Surrogate-model predictions

## Ta2Ni(211) [I4/mcm] on a GeF2(011) [P2_12_12_1] substrate
ML-r²SCAN+rVV10 results
remark: this method failed a lab check: work of separation
interfacial work of separation: 2.81 J/m^2

## Fm-3m ThN(111) on P-1 Te3SeO8(001)
ML-r²SCAN+rVV10 results
remark: this method failed a lab check: work of separation
interfacial work of separation: 6.91 J/m^2

## Hf2Si(101) [I4/mcm] on an YTaO4(010) [P2/c] substrate
ML-r²SCAN+rVV10 results
remark: this method failed a lab check: work of separation
interfacial work of separation: 1.55 J/m^2

## HfGe2(010) [Cmcm] on a KErTe2(11-20) [R-3m] substrate
ML-r²SCAN+rVV10 results
remark: this method failed a lab check: work of separation
interfacial work of separation: 0.96 J/m^2

## ZnTiO3(0001) [R-3] on a K3As(0001) [P6_3/mmc] substrate
ML-r²SCAN+rVV10 results
interfacial work of separation: 1.16 J/m^2

## PdCu3(110) [Pm-3m] on a Ni3Se2(01-12) [R32] substrate
ML-r²SCAN+rVV10 results
interfacial work of separation: 1.89 J/m^2

## La(111) [Fm-3m] on a PtAl(110) [P2_13] substrate
ML-r²SCAN+rVV10 results
interfacial work of separation: 3.19 J/m^2

## NbRuSb(100) [F-43m] on an InP(100) [F-43m] substrate
ML-r²SCAN+rVV10 results
interfacial work of separation: 2.58 J/m^2

## Cmcm Gd3NbO7(010) on I4/mcm Ba3SiO5(001)
ML-r²SCAN+rVV10 results
interfacial work of separation: 1.21 J/m^2

## NbAu2(11-20) [P6/mmm] on a Bi2Se3O10(110) [C2/c] substrate
ML-r²SCAN+rVV10 results
remark: this method failed a lab check: work of separation
interfacial work of separation: 2.55 J/m^2

## Fm-3m ThSe(100) on I4/mmm NbPd3(001)
ML-r²SCAN+rVV10 results
interfacial work of separation: 2.39 J/m^2

## Pm-3m SrMg(100) on Fm-3m HfC(100)
ML-r²SCAN+rVV10 results
interfacial work of separation: 1.69 J/m^2

## ZrRu(111) [Pm-3m] on an YSi2(11-20) [P6/mmm] substrate
ML-r²SCAN+rVV10 results
interfacial work of separation: 3.9 J/m^2

## Mo2B(211) [I4/mcm] on a Pb2OClF(010) [Cmme] substrate
ML-r²SCAN+rVV10 results
remark: this method failed a lab check: work of separation
interfacial work of separation: 1.01 J/m^2

## ThNi2(10-10) [P6/mmm] on a Zr2Se(100) [Pnnm] substrate
ML-r²SCAN+rVV10 results
interfacial work of separation: 3.1 J/m^2

## Pt(001) on V-ended VB2(0001) (aluminium diboride structure)
ML-r²SCAN+rVV10 results
remark: this method has passed no lab check, and failed one on pairs that react
interfacial work of separation: 6.24 J/m^2

## YH2(110) [Fm-3m] on a Ba3W2O9(01-12) [R-3c] substrate
ML-r²SCAN+rVV10 results
remark: this method failed a lab check: work of separation
interfacial work of separation: 1.26 J/m^2

## Cmcm YSi(010) on C2/m TaAs2(20-1)
ML-r²SCAN+rVV10 results
interfacial work of separation: 2.3 J/m^2

## I4/mcm Hf2Si(001) on P4/nmm BaHBr(001)
ML-r²SCAN+rVV10 results
remark: this method failed a lab check: work of separation
interfacial work of separation: 0.66 J/m^2

## ScPt(110) [Pm-3m] on a CaHI(001) [P4/nmm] substrate
ML-r²SCAN+rVV10 results
remark: this method failed a lab check: work of separation
interfacial work of separation: 0.33 J/m^2

## Zr(10-10) [P6_3/mmc] on a ZrTe(10-11) [P-6m2] substrate
ML-r²SCAN+rVV10 results
interfacial work of separation: 3.02 J/m^2

## MgPd(111) [Pm-3m] on an InTe(111) [Fm-3m] substrate
ML-r²SCAN+rVV10 results
interfacial work of separation: 2.35 J/m^2

## Re(0001)/CaO(001) interface
ML-r²SCAN+rVV10 results
remark: this method failed a lab check: a work of adhesion's change between two substrates
interfacial work of separation: 1.07 J/m^2

## HfGe2(010) [Cmcm] on a SeO2(100) [P4_2/mbc] substrate
ML-r²SCAN+rVV10 results
remark: this method failed a lab check: work of separation
interfacial work of separation: 1.64 J/m^2

## TaSe3(001) [P2_1/m] on a Sr3SiO(100) [Pnma] substrate
ML-r²SCAN+rVV10 results
remark: this method failed a lab check: work of separation
interfacial work of separation: 1.47 J/m^2

## Ta2N(0001) [P-31m] on a HoTl(100) [Pm-3m] substrate
ML-r²SCAN+rVV10 results
interfacial work of separation: 3.89 J/m^2

## Ba2NF(10-14) [R-3m] on a CuGaSe2(110) [I-42d] substrate
ML-r²SCAN+rVV10 results
interfacial work of separation: 0.77 J/m^2

## Ag(111)/CaWO4(001) interface
ML-r²SCAN+rVV10 results
remark: this method failed a lab check: a work of adhesion's change between two substrates
interfacial work of separation: 0.47 J/m^2

## P63/mmc Mg(10-10) on Cmcm ZrGe2(001)
ML-r²SCAN+rVV10 results
interfacial work of separation: 1.6 J/m^2

## Fm-3m Ir(100) on I-43d Y2C3(100)
ML-r²SCAN+rVV10 results
interfacial work of separation: 3.75 J/m^2

## Cmcm InBr(010) on P-4m2 HgCdTe2(100) [zincblende (110)]
ML-r²SCAN+rVV10 results
interfacial work of separation: 0.28 J/m^2

## TiAl(101) [P4/mmm] on a ThS2(001) [Pnma] substrate
ML-r²SCAN+rVV10 results
remark: this method failed a lab check: work of separation
interfacial work of separation: 1.76 J/m^2